Neural-network predictions for possibly hypothetical materials (not simulated directly).

When CrSn$_2$ (P6$_2$22, #180) is calculated with ML-r2SCAN, quasi-harmonic to first order, the average linear CTE at 300 K (r2SCAN) is 20 ppm/°C.
We ran ML-r2SCAN+rVV10 on InNSe$_2$Th (R$\bar{3}$m, #166) and found that its formation energy per atom is -1.4 eV per atom.
We ran ML-r2SCAN+rVV10 with HSE06 band edges on single-layer PdSe$_2$/Au(100) (remark: this method failed a lab check) and found that its φ$_{Bn}$ is 0.8 eV.
When an antimony-on-magnesium substitution in MgSe$_2$Zn (Pmn2$_1$, #31) is calculated with ML-r2SCAN+rVV10 with HSE06 band edges (remark: further charges may be stable), the acceptor level (0/-1) above E$_v$ is 2.3 eV.
We ran ML-HSE06+SOC on MgSe/Si0.03125Ge0.96875 on Si(001) (remark: this method failed a lab check) and found that its conduction-band edge of Si$_{0.03125}$Ge$_{0.96875}$ above that of MgSe is -0.1 eV.
We ran ML-r2SCAN on K$_2$NpO$_6$Rb$_3$ (C2/m, #12) (at 300 kelvin) and found that its lattice contribution to thermal conductivity in the isotopically pure limit is 1.6 W m-1 K-1.
We ran ML-HSE06+SOC on the In$_{0.5625}$Al$_{0.4375}$As/CdSe$_{0.6875}$Te$_{0.3125}$ heterojunction, coherently strained to (001)-oriented In$_{0.9375}$Ga$_{0.0625}$P (remark: this method failed a lab check) and found that its valence-band edge of In$_{0.5625}$Al$_{0.4375}$As above that of CdSe$_{0.6875}$Te$_{0.3125}$ is 0.0 eV.
We ran ML-r2SCAN+rVV10 on Ba$_2$SeTe$_2$ (P2$_1$, #4) and found that its hole effective mass is 1.0 mₑ.
When amorphous Al65W35 oxide is calculated with ML-r2SCAN (remark: a learned potential made the glass), the static dielectric constant ε$_0$ is 9.
When monoclinic As$_2$Te$_3$(100)/SiC(110) (F$\bar{4}$3m) is calculated with ML-r2SCAN+rVV10 with HSE06 band edges, the valence-band edge of As$_2$Te$_3$ above that of SiC is 1.2 eV.
We ran ML-r2SCAN on the a-HfO$_2$/crystalline Mo$_3$NbC$_4$ interface (remark: a learned potential made the glass; this method failed a lab check) and found that its effective work function is 4.3 eV.
We ran ML-r2SCAN+U on H$_2$LiMgO$_{10}$P$_2$V (P1, #1) and found that its m$_e$* is 6 mₑ.
When Co$_5$Fe$_{35}$GaGe$_7$ (Immm, #71) is calculated with ML-r2SCAN, the modulus of rigidity is 70 GPa.
When a film of D019 Ti$_3$Al(0001) on cubic pyrochlore Ca$_2$Ta$_2$O$_7$(110) is calculated with ML-r2SCAN+rVV10 with HSE06 band edges (remark: this method failed a lab check), the φ$_{Bn}$ is 0.9 eV.
When glassy Ga$_{0.46}$Zn$_{0.29}$Sn$_{0.25}$O$_{1.48}$ is calculated with ML-r2SCAN+rVV10 (remark: a learned potential made the glass), the dens. is 5.8 g/cm3.
We ran ML-r2SCAN on amorphous Al68Ti32 oxide (remark: a learned potential made the glass) and found that its static dielectric constant ε$_0$ is 14.